Approximate values: calculated results with some random noise added.

With approximate HSE, the segregation energy (from the interior of Si) for O as an interstitial at the interface of Si on Si0.75Ge0.25(001) (1.66×10¹⁴ per cm²) (remark: the alloy is an ordered stand-in; a nearly equal site gives another shift) is about -0.12 eV.
Based on approximate r²SCAN, the segregation energy (from the interior of Al0.25Ga0.75As) for Al0.25Ga0.75As on (001) GaAs with S substitution for As at the interface (1.56×10¹⁴ per cm²) is estimated at -0.02 eV.
Here the segregation energy (from the interior of Si0.75Ge0.25) for the Si/Si0.75Ge0.25(001) heterojunction with H incorporated interstitially at the interface (1.66×10¹⁴ per cm²) (remark: the alloy is an ordered stand-in) is given by approximate HSE as about -0.07 eV.
Going by approximate r²SCAN, the segregation energy (from the interior of In0.5Ga0.5P) for the hydrogen interstitial at the interface between In0.5Al0.5P and the In0.5Ga0.5P(001) substrate (1.55×10¹⁴ per cm²) should be 0.0 eV.
The entry for O (interstitial) at the boundary between the GaAs layer and the underlying Ge(001) (0.78×10¹⁴ per cm²) (remark: a nearly equal site gives another shift) records the approximate r²SCAN segregation energy (from the interior of Ge) as -0.1 eV.
With approximate r²SCAN, the segregation energy (from the interior of GaAs) for the Fe-for-Al or Fe-for-Ga substitution at the heterointerface of Al0.5Ga0.5As on (001)-oriented GaAs (1.56×10¹⁴ per cm²) is -0.03 eV.
The segregation energy (from the interior of Si) for the Ge/Si(111) heterojunction with Zn on an interfacial Ge or Si site (1.95×10¹⁴ per cm²), according to approximate r²SCAN, is -0.9 eV.
Note on Cu (interstitial) at the boundary between the Si0.5Ge0.5 layer and the underlying Ge(001) (1.55×10¹⁴ per cm²) (remark: another sort of site lies lower; the alloy is an ordered stand-in): segregation energy (from the interior of Ge) with approximate r²SCAN is about -0.4 eV.
For the Si0.75Ge0.25/Si(110) heterostructure with an interfacial Ge or Si atom replaced by C (0.6×10¹⁴ per cm²) (remark: the alloy is an ordered stand-in), we find the approximate r²SCAN segregation energy (from the interior of Si) to be about -0.09 eV.
For the Be-for-Ga or Be-for-In substitution at the heterointerface of In0.5Ga0.5As on (001)-oriented InP (0.72×10¹⁴ per cm²), the segregation energy (from the interior of In0.5Ga0.5As) at the approximate r²SCAN level of theory is 0.00 eV.
The approximate r²SCAN functional places the segregation energy (from the interior of Ge) for H as an interstitial at the interface of Ge on Si(111) (1.95×10¹⁴ per cm²) at about -0.1 eV.
The value we adopt for the approximate r²SCAN segregation energy (from the interior of Si0.75Ge0.25) of the Si/Si0.75Ge0.25(001) heterostructure with Te replacing an interfacial Ge or Si atom (1.66×10¹⁴ per cm²) (remark: the alloy is an ordered stand-in) is -0.05 eV.
